Machine-learning estimates, not calculations

At the ML-predicted r²SCAN+rVV10 level, Fm-3m HfO2(110) grown on P-3m1 La2O3(0001) shows a work of separation per unit area of 2.04 J m-2. According to ML-predicted r²SCAN+rVV10, Pnma IrSi(011) grown on I4/mcm Co2B(110) has a work of separation per unit area of 4.27 J m-2. According to ML-predicted r²SCAN+rVV10, P4/mbm Hf3Si2(100) grown on Pm-3n V3Sb(100) has a work of separation per unit area of 3.82 J m-2. At the ML-predicted r²SCAN+rVV10 level, I41/amd In2S3(001) on Pm-3m PbTiO3(100) shows a work of separation per unit area of 0.93 J m-2. According to ML-predicted r²SCAN+rVV10, I41/a CaWO4(001) grown on Fm-3m MnS(100) has a work of separation per unit area of 0.89 J m-2. According to ML-predicted r²SCAN+rVV10, Ir(001) on W-ended WC(0001) (tungsten carbide structure) (remark: this method has passed no lab check, and failed one on pairs that react) has an interface separation energy of 6.42 J m-2. According to ML-predicted r²SCAN+rVV10, Pm-3m K3OI(100) grown on I-43d Sc4C3(100) has a work of separation per unit area of 1.95 J m-2. According to ML-predicted r²SCAN+rVV10, F-43m InAs(110) grown on Fm-3m NaI(110) has a work of separation per unit area of 0.53 J m-2. At the ML-predicted r²SCAN+rVV10 level, P63/mmc Tl(10-11) grown on Ccce AuSn4(010) shows a work of separation per unit area of 0.77 J m-2. According to ML-predicted r²SCAN+rVV10, P4/mbm Nb3Si2(111) grown on P42/mnm MoO2(101) has a work of separation per unit area of 3.45 J m-2. At the ML-predicted r²SCAN+rVV10 level, Fm-3m Al(111) grown on I4/mcm Mo5Ge3(110) shows a work of separation per unit area of 3.32 J m-2. According to ML-predicted r²SCAN+rVV10, F-43m GaN(100) grown on F-43m AlSb(110) has a work of separation per unit area of 2.8 J m-2. At the ML-predicted r²SCAN+rVV10 level, R-3m Ca2PI(0001) grown on R-3c Ga2O3(0001) shows a work of separation per unit area of 0.24 J m-2. At the ML-predicted r²SCAN+rVV10 level, P63/mmc SrIn2P2(10-10) on Fm-3m SrF2(110) shows a work of separation per unit area of 0.41 J m-2. At the ML-predicted r²SCAN+rVV10 level, C2/m Nb2Se(001) on P63/mmc PdTe(10-10) shows a work of separation per unit area of 0.88 J m-2. According to ML-predicted r²SCAN+rVV10, I4/mmm In(110) on I41md NbAs(103) has a work of separation per unit area of 1.37 J m-2.